Estimates for ideal, clean interfaces

{"compound": "R-3m GeSb2Te4(0001) on F-43m ZnS(111)B", "method": "estimated r2SCAN+rVV10", "W_sep [J/m²]": 0.4}
{"compound": "Fm-3m Ir(111) on P4/nmm LaSF(001)", "method": "estimated r2SCAN+rVV10", "remark": "this method failed a lab check: work of separation", "W_sep [J/m²]": 1.8}
{"compound": "Cmce Ga(111) on P6222 NbGe2(10-10)", "method": "estimated r2SCAN+rVV10", "W_sep [J/m²]": 2.3}
{"compound": "NbSe3(001) with a Cu6Sn5(100) overlayer", "method": "estimated r2SCAN+rVV10", "W_sep [J/m²]": 0.8}
{"compound": "YPO4(100) with a Sn(101) overlayer", "method": "estimated r2SCAN+rVV10", "remark": "this method failed a lab check: work of separation", "W_sep [J/m²]": 0.5}
{"compound": "ScAl3(111) with a Sn(101) overlayer", "method": "estimated r2SCAN+rVV10", "W_sep [J/m²]": 1.6}
{"compound": "Ge(100) with a ZrSi2(001) overlayer", "method": "estimated r2SCAN+rVV10", "remark": "this method failed a lab check: work of separation", "W_sep [J/m²]": 1.6}
{"compound": "HfSiO4(101) covered by Ga(010)", "method": "estimated r2SCAN+rVV10", "remark": "this method failed a lab check: a work of adhesion's change between two substrates", "W_sep [J/m²]": 1.1}
{"compound": "CaMg2N2(0001) with a Nb4N5(100) overlayer", "method": "estimated r2SCAN+rVV10", "remark": "this method failed a lab check: work of separation", "W_sep [J/m²]": 1.4}
{"compound": "HfSe3(001) with an YPt2(110) overlayer", "method": "estimated r2SCAN+rVV10", "remark": "this method failed a lab check: work of separation", "W_sep [J/m²]": 1.7}
{"compound": "Pd3Sn(100) with a BaPd(111) overlayer", "method": "estimated r2SCAN+rVV10", "W_sep [J/m²]": 2.4}
{"compound": "CdTe(110) with a Ti5Si4(101) overlayer", "method": "estimated r2SCAN+rVV10", "remark": "this method failed a lab check: work of separation", "W_sep [J/m²]": 1.5}
{"compound": "MoSi2(001) with a ZrRu(100) overlayer", "method": "estimated r2SCAN+rVV10", "W_sep [J/m²]": 5.5}
{"compound": "TiSi2(010) [Fddd] with a DyH2(111) overlayer", "method": "estimated r2SCAN+rVV10", "W_sep [J/m²]": 1.9}
{"compound": "NbN(110) covered by Zn(0001)", "method": "estimated r2SCAN+rVV10", "remark": "this method has passed no lab check, and failed one on pairs that react", "W_sep [J/m²]": 2.2}
{"compound": "Na2PtO2(011) with a MgO2H2(0001) overlayer", "method": "estimated r2SCAN+rVV10", "W_sep [J/m²]": 0.9}
{"compound": "WB(001) with a NiB(111) overlayer", "method": "estimated r2SCAN+rVV10", "W_sep [J/m²]": 3.8}
{"compound": "ZnCl2(010) with a TmNiSb(110) overlayer", "method": "estimated r2SCAN+rVV10", "W_sep [J/m²]": 1.3}
{"compound": "MoO3(100) with a Sn(100) overlayer", "method": "estimated r2SCAN+rVV10", "remark": "this method failed a lab check: work of separation", "W_sep [J/m²]": 0.6}
{"compound": "Ba2ZnAs2(110) with a NiSi(001) overlayer", "method": "estimated r2SCAN+rVV10", "remark": "this method failed a lab check: work of separation", "W_sep [J/m²]": 1.3}
{"compound": "Ti-terminated Ti2AlN(0001) covered by CuPd(110)", "method": "estimated r2SCAN+rVV10", "remark": "this method has passed no lab check, and failed one on pairs that react", "W_sep [J/m²]": 5}
{"compound": "RbLaS2(10-14) with a PdCoO2(0001) overlayer", "method": "estimated r2SCAN+rVV10", "remark": "this method failed a lab check: work of separation", "W_sep [J/m²]": 1.9}
{"compound": "CuSe2(101) with a SiTe2(0001) overlayer", "method": "estimated r2SCAN+rVV10", "W_sep [J/m²]": 0.3}
{"compound": "R-3m CsICl2(01-12) on P63mc AlN(0001)A", "method": "estimated r2SCAN+rVV10", "W_sep [J/m²]": 0.4}